README: all listed values are machine-learned estimates of what the stated method would give and should not be cited as calculations or measurements. Some random noise has been added.

The surrogate r2SCAN result for the work of separation (relaxed, with the impurity staying on whichever surface gives the lower energy) of the Cd(0001)/RhSi(001) (FeSi structure) stack with 1/4 ML of N between the layers (remark: not checked against measurements) is about 0.8 J/m2.
If surrogate r2SCAN+rVV10 is used for the CuAu(101)/rock salt-type TaN(110) boundary decorated with H at 0.17 monolayer coverage (remark: this method has passed no lab check, and failed one on pairs that react), the resulting work of separation (relaxed, with the impurity staying on whichever surface gives the lower energy) is 2.3 J/m².
Entry for B-ended NbB2(0001) (aluminium diboride structure) coated with Au(001), with 7.0e14 atoms/cm² of F at the boundary (remark: not checked against measurements): surrogate r2SCAN work of separation (relaxed, with the impurity staying on whichever surface gives the lower energy) = about 0.55 J/m².
With surrogate r2SCAN, the work of separation (relaxed, with the impurity staying on whichever surface gives the lower energy) for the Ga(010)/TiO2(110) (rutile structure) stack with C at a dose of 7.8e14 cm^-2 between the layers (remark: not checked against measurements) is 0.6 J/m2.
In the case of the TiN(001)/Al-ended V2AlC(0001) (211 MAX structure) boundary decorated with H at a dose of 4.6e14 cm^-2 (remark: not checked against measurements), the relaxed separation work (lower of the values for leaving the impurity on the film or on the substrate) from surrogate r2SCAN is 0.7 J/m².
Surrogate r2SCAN+rVV10 | a film of Nb(110) on Ru-ended RuSi(111) (caesium chloride structure) with Cl at a coverage of 0.20 ML at the interface (remark: this method has passed no lab check, and failed one on pairs that react) | relaxed work of separation (impurity left on the energetically preferred surface) | 2.5 J/m²
What does surrogate r2SCAN+rVV10 give for the interfacial work of separation of an interface holding 6.9 O atoms per square nanometre between Mg(0001) and YOF(0001) (rhombohedral oxyfluoride structure) (remark: this method failed a lab check: a work of adhesion's change between two substrates)? about 0.7 J/m2.
At the surrogate r2SCAN level, the interfacial work of separation for Hf-ended SrHfO3(101) (orthorhombic perovskite structure) covered first with O at an areal density of 1.5 nm^-2 and then with Sn(100) (remark: not checked against measurements) is 0.6 J/m².
What does surrogate r2SCAN+rVV10 give for the impurity-modified work of separation of Cu(111) in contact with NiGe(011) (MnP structure) across an interface containing a sheet density of 2.8e14 P atoms per cm² (remark: this method has passed no lab check, and failed one on pairs that react)? 2.2 J/m2.
The table lists the surrogate r2SCAN+rVV10 relaxed separation energy per unit area for an interface holding a sheet density of 5.8e14 H atoms per cm² between Ag(111) and MoB2(01-12) (rhombohedral MoB2 structure) (remark: this method has passed no lab check, and failed one on pairs that react) as 1.7 J/m².
For an interface holding 4.7 atoms/nm² of Mn between Cd(0001) and matlockite-type LaOBr(001) (remark: not checked against measurements), we find the surrogate r2SCAN relaxed separation energy per unit area to be 0.08 J/m².
The value we adopt for the surrogate r2SCAN relaxed work of separation (impurity left on the energetically preferred surface) of BaO(001) (rock salt structure) covered first with 10.9 atoms/nm² of Si and then with Sn(100) (remark: not checked against measurements) is about 1.0 J/m2.
For Au(111) in contact with rock salt-type KCl(001) across an interface containing 1/4 ML of B (remark: not checked against measurements), the interfacial work of separation (both surfaces relaxed, impurity retained by the one that binds it more strongly) at the surrogate r2SCAN level of theory is about 0.2 J/m².
Based on surrogate r2SCAN, the work of separation (relaxed separated slabs minus the joined interface, per unit area, with the impurity on its preferred side) for an interface holding 7.7 atoms/nm² of S between CoAl(110) and Mo-ended Mo3Si(001) (A15 structure) (remark: not checked against measurements) is estimated at 1.5 J/m2.
The entry for a layer of Ru(0001) on a substrate of HfO2(-111) (baddeleyite structure) with 1.1e15 atoms/cm² of N sandwiched between them (remark: this method failed a lab check: a work of adhesion's change between two substrates) records the surrogate r2SCAN+rVV10 work of separation (relaxed, with the impurity staying on whichever surface gives the lower energy) as about 1.71 J/m².
According to surrogate r2SCAN, the relaxed separation work for Cu(111)/RhSi(001) (FeSi structure) with H impurities at 1.0e15 cm⁻² between film and substrate (remark: not checked against measurements) equals about 1.2 J/m².
